ML-r²SCAN+U on a learned potential's paths gives La vacancy (Vac(La)) diffusion in LaFeTeSe6 (P312) (ion charge: 3, path: the easiest) a migration barrier Em of 1.53 eV.

ML-r²SCAN+rVV10 with HSE06 band edges predicts that Se on Te's site in AgZnScTe3 (Cm) (remark: further charges may be stable) has a trap level Et − Ev (-1/0) of 1.44 eV.